{"formula": "S6Si2Sn2 (010) surface", "sg": "Pc", "case": "from the bulk band edges", "xc": "ML-DFT-r2SCAN", "ionisation energy [eV]": 6.02}
{"formula": "bilayer of ThSeO", "xc": "ML-r²SCAN+rVV10", "remark": "this method failed a lab check", "reversible work of separation per unit interface area [J/m2]": 0.390}
{"formula": "orthorhombic AgCuS(010)/monoclinic LuTaO4(010) interface", "xc": "ML-r²SCAN+rVV10", "remark": "this method failed a lab check", "work of separation (WoS) [J/m2]": 0.39}
{"formula": "Hf2Y (11-21) surface", "sg": "P6/mmm", "xc": "ML-DFT-r2SCAN", "surface energy σ [J/m2]": 1.66}
{"formula": "CsYbP2O7", "sg": "P21/c", "case": "(201) surface, from the bulk band edges", "xc": "ML-DFT-HSE06", "ionisation energy [eV]": 8.01}
{"formula": "Al", "sg": "Pm-3n", "case": "dilute B solute", "xc": "ML-DFT-r2SCAN", "solution energy relative to the elemental solute [eV]": 0.75}
{"formula": "monolayer ZrS2/Mo(111) interface", "xc": "ML-r²SCAN+rVV10 with HSE06 band edges", "remark": "this method failed a lab check", "n-type Schottky barrier [eV]": 0.53}
{"formula": "amorphous germanium silicon scandium hafnium oxynitride (Ge0.53Si0.29Sc0.13Hf0.05O1.156N0.519)", "xc": "ML-DFT-r2SCAN", "remark": "a learned potential made the glass", "static relative permittivity ε_r": 9.7}
{"formula": "a-In0.52Si0.3Al0.09Ge0.09O1.7", "xc": "ML-r²SCAN+rVV10", "remark": "a learned potential made the glass", "mass density [g/cm^3]": 4.96}
{"formula": "HoLiSe2", "sg": "R-3m", "xc": "ML-DFT-r2SCAN", "low-frequency dielectric constant": 19.1}
{"formula": "CsNa3In4Te8", "sg": "Pc", "xc": "ML-r²SCAN+rVV10", "average electron effective mass [m_0]": 0.32}
{"formula": "SrAg2SnSeS3", "sg": "P1", "xc": "ML-r²SCAN+rVV10", "average electron effective mass [m_0]": 0.270}